a film of ScPt3(110) [Pm-3m] on HoAs(100) [Fm-3m] was studied in ML-r²SCAN+rVV10 (remark: this method failed a lab check), where its ideal work of separation (W_sep) equals 2.74 J m⁻².